A fitted model's guesses for known or invented materials (not simulated directly)

1. Cr3Ga in contact with ZnO(0001): ML-r²SCAN with HSE06 band edges (remark: this method failed a lab check) electron Schottky barrier -0.29 eV
2. NaNb3O8 (space group Ibam): ML-r²SCAN effective mass of holes 2.67 m₀